Estimates, from a fitted model

# ML-estimated static dielectric constant; ML-estimated Debye temperature [K]; ML-estimated Young's modulus [GPa]; ML-estimated bulk modulus [GPa]
Pt2Al2O7 is 10.6 561 316 254
SmTaPtO6 is 18.9 374 179 169
DyNb5O14 is 49.4 444 158 182
PrYAs2O8 is 11.1 442 142 131
Hf2Tb2GeO9 is 16.7 444 212 179
Sn2FeSr2O7 is 13.6 397 125 126
Al0.64In0.36N is 10.2 626 243 175
Pb15MoO17 is 27.9 174 45.6 31.5